Ca2OCl3 in Imma
functional: ML-HSE06 hybrid DFT
estimated energy gap: 5.2 eV

SrMn2As2 in P-3m1, neutral Mn vacancy, Mn-rich
functional: ML-r²SCAN+rVV10
ΔE_f: 1.7 eV